ML-RPBE predicts that the Cu₅Ge₂S₇(010) surface in Cc, no. 9 has an adsorption energy of COOH by RPBE of -0.42 eV.
an ML model of the study of adsorption in HSE06+D4 (starting from r²SCAN's structures) predicts that the HfO₄Pd(100) surface in Cmmm, no. 65 has an adsorption energy of H by HSE06+D4 of -2.55 eV.
ML-RPBE gives the CrGa₂Rh₃(101̄1) surface in P3̄m1, no. 164 an adsorption energy of CO by RPBE of -1.56 eV.
ML-RPBE gives the C₃IrNb₄(101̄0) surface in P6₃/mmc, no. 194 an adsorption energy of H by RPBE of -0.65 eV.
ML-r²SCAN gives the (11-21) surface of LaCu5Si in P-62m an adsorption energy of NH3 by r2SCAN of -1.02 eV.
an ML model of the study of adsorption in HSE06+D4 (starting from r²SCAN's structures) predicts that the Cr₁₃Ge₂(001) surface in P1̄, no. 2 has an adsorption energy of H by HSE06+D4 of -0.93 eV.
ML-RPBE predicts that the (001) surface of ScTi2TaC4 in I4/mmm has an adsorption energy of O by RPBE of 0.18 eV.
ML-RPBE predicts that the As₂Rh₅Sr(103) surface in Immm, no. 71 has an adsorption energy of CO by RPBE of -2.15 eV.
ML-RPBE gives the FeMg₂O₄(110) surface in Imma, no. 74 an adsorption energy of N by RPBE of 2.03 eV.
an ML model of the study of adsorption in HSE06+D4 (starting from r²SCAN's structures) gives the Fe₆H₇Zn₂(111) surface in Fm3̄m, no. 225 an adsorption energy of CO by HSE06+D4 of -1.73 eV.
an ML model of the study of adsorption in HSE06 (starting from r²SCAN's structures) gives the Er₂Ge₂Mg(310) surface in P4/mbm, no. 127 an adsorption energy of NH3 by HSE06 of -1.25 eV.
ML-RPBE predicts that the Al₂Pd₃(001) surface in P1̄, no. 2 has an adsorption energy of OH by RPBE of -0.44 eV.
ML-RPBE predicts that the (041) surface of FrKHfO3 in Cmcm has an adsorption energy of CH3 by RPBE of 1.52 eV.
ML-r²SCAN gives the (112) surface of BaAg6Sn2 in P4/mmm an adsorption energy of H by r2SCAN of 0.00 eV.
ML-r²SCAN gives the Ge₂Mn₅Nb₅Si₂(202̄1) surface in P6̄m2, no. 187 an adsorption energy of OH by r2SCAN of -1.99 eV.
an ML model of the study of adsorption in HSE06+D4 (starting from r²SCAN+rVV10's structures) gives the MgP₂Si(110) surface in I4̄2d, no. 122 an adsorption energy of H by HSE06+D4 of -0.02 eV.
ML-RPBE gives the GaSbZr₂(112̄0) surface in P6₃/mmc, no. 194 an adsorption energy of OH by RPBE of -1.73 eV.
ML-RPBE predicts that the (100) surface of Zr3Si in Pm-3n has an adsorption energy of N by RPBE of -2.62 eV.
ML-RPBE predicts that the C₂GeMn₃(101̄0) surface in P6₃/mmc, no. 194 has an adsorption energy of OH by RPBE of -0.25 eV.
ML-RPBE predicts that the AlAu₃Ga₂(0001) surface in P6/mmm, no. 191 has an adsorption energy of CO by RPBE of -0.05 eV.
an ML model of the study of adsorption in HSE06+D4 (starting from r²SCAN's structures) gives the (21-1) surface of Li2YBiS4 in P2/m an adsorption energy of S by HSE06+D4 of 0.35 eV.
an ML model of the study of adsorption in HSE06+D4 (starting from r²SCAN's structures) predicts that the CaO₄Pr₂(110) surface in P2₁3, no. 198 has an adsorption energy of F by HSE06+D4 of -0.42 eV.
ML-RPBE predicts that the (114) surface of YNi2Si3 in I4/mmm has an adsorption energy of H by RPBE of -0.49 eV.
ML-RPBE gives the L10 IrTa(210) surface an adsorption energy of OH by RPBE of -1.33 eV.